Estimates for ideal, clean interfaces

When a film of PbClF(001) on MoSe2(0001) is calculated with surrogate r2SCAN+rVV10, the work of separation W_sep is 0.25 J/m².

When CuZn(110) on ReB2(10−10) (rhenium diboride structure) is calculated with surrogate r2SCAN+rVV10 (remark: this method has passed no lab check, and failed one on pairs that react), the work of separation W_sep is 3.82 J/m².

When a film of LiF(100) on Gd3BiO3(100) is calculated with surrogate r2SCAN+rVV10, the work of separation W_sep is 0.64 J/m².

We ran surrogate r2SCAN+rVV10 on a film of Mo5Si3(101) on ErMg(110) and found that its work of separation W_sep is 3.13 J/m².

When a film of ThN(100) on NbC(100) is calculated with surrogate r2SCAN+rVV10, the work of separation W_sep is 2.19 J/m².

When a film of PdSi(101) on Ag2BaSnS4(010) is calculated with surrogate r2SCAN+rVV10 (remark: this method failed a lab check: work of separation), the work of separation W_sep is 0.95 J/m².

We ran surrogate r2SCAN+rVV10 on a film of CoPt(001) on Sb2Te(0001) and found that its work of separation W_sep is 2.27 J/m².

We ran surrogate r2SCAN+rVV10 on a film of LaMg3(111) on MgAg(111) and found that its work of separation W_sep is 2.13 J/m².